FeAu3 (space group Pm-3m); ML-GGA-PBEsol; intrinsic resistivity at 300 K 18.9 μΩ cm
AsPtTe (space group P2<sub>1</sub>3, #198); ML-PBEsol+SOC; intrinsic resistivity at 300 K 35.2 μΩ cm
Ba<sub>3</sub>YO (space group Pm-3m, #221); ML-PBEsol+SOC; intrinsic resistivity at 300 K 65 μΩ cm
Mg<sub>2</sub>Cu<sub>5</sub>As<sub>2</sub>Au<sub>5</sub> (space group Imm2, #44); ML-PBEsol+SOC; intrinsic resistivity at 300 K 21.6 μΩ cm
Ti<sub>2</sub>NCl (space group P6<sub>3</sub>/mmc, #194); ML-r2SCAN meta-GGA; intrinsic resistivity at 300 K 57 μΩ cm
Dy<sub>3</sub>Y<sub>3</sub>Ga<sub>6</sub>Bi<sub>4</sub>Pd<sub>8</sub> (space group P3m1, #156); ML-r2SCAN meta-GGA; intrinsic resistivity at 300 K 50 μΩ cm
Sr<sub>2</sub>Co<sub>3</sub>Te<sub>4</sub>Au<sub>3</sub> (space group Pm, #6); ML-r2SCAN meta-GGA; intrinsic resistivity at 300 K 118 μΩ cm
Al4Ni3PdRh (space group C2/m); ML-r2SCAN meta-GGA; intrinsic resistivity at 300 K 10.5 μΩ cm
Ba<sub>14</sub>Zn<sub>2</sub>NiAg<sub>4</sub> (space group P2<sub>1</sub>/c, #14); ML-GGA-PBEsol; intrinsic resistivity at 300 K 173 μΩ cm
Nb3MoTc3 (space group Cmmm); ML-r2SCAN meta-GGA; intrinsic resistivity at 300 K 5.9 μΩ cm
Y<sub>15</sub>Ti<sub>7</sub>Tc<sub>2</sub> (space group I4mm, #107); ML-r2SCAN meta-GGA; intrinsic resistivity at 300 K 208 μΩ cm
ScZr<sub>2</sub>NbN<sub>4</sub> (space group I-4m2, #119); ML-r2SCAN meta-GGA; intrinsic resistivity at 300 K 26.3 μΩ cm
Mn9Co7SnBiAs42 (space group Cm); ML-r2SCAN meta-GGA; intrinsic resistivity at 300 K 128 μΩ cm
Y<sub>3</sub>Sc<sub>3</sub>Se<sub>8</sub> (space group P2<sub>1</sub>2<sub>1</sub>2, #18); ML-r2SCAN meta-GGA; intrinsic resistivity at 300 K 96 μΩ cm
Zr<sub>4</sub>GaC<sub>2</sub> (space group I4/mcm, #140); ML-r2SCAN meta-GGA; intrinsic resistivity at 300 K 49 μΩ cm
HoIr (space group Pm-3m); ML-r2SCAN meta-GGA; intrinsic resistivity at 300 K 5.7 μΩ cm
SrTi<sub>5</sub>V<sub>2</sub>As<sub>5</sub> (space group P-4m2, #115); ML-PBEsol+SOC; intrinsic resistivity at 300 K 59 μΩ cm
Y<sub>2</sub>Lu<sub>4</sub>GaCuTe<sub>7</sub> (space group Pmma, #51); ML-PBEsol+SOC; intrinsic resistivity at 300 K 57 μΩ cm
Ba<sub>3</sub>Cu<sub>6</sub>Al<sub>5</sub> (space group Immm, #71); ML-r2SCAN meta-GGA; intrinsic resistivity at 300 K 59 μΩ cm
Sc3MgIn (space group Cmcm); ML-PBEsol+SOC; intrinsic resistivity at 300 K 61 μΩ cm
YNb<sub>14</sub>Si<sub>8</sub> (space group P4/mmm, #123); ML-r2SCAN meta-GGA; intrinsic resistivity at 300 K 58 μΩ cm
VCo<sub>2</sub> (space group I4/mmm, #139); ML-PBEsol+SOC; intrinsic resistivity at 300 K 22.0 μΩ cm
Mn<sub>3</sub>Fe<sub>3</sub>Si<sub>2</sub> (space group R3m, #160); ML-GGA-PBEsol; intrinsic resistivity at 300 K 88 μΩ cm
Sr<sub>2</sub>Pt<sub>4</sub>Ga<sub>3</sub>Al (space group P-4m2, #115); ML-r2SCAN meta-GGA; intrinsic resistivity at 300 K 30.4 μΩ cm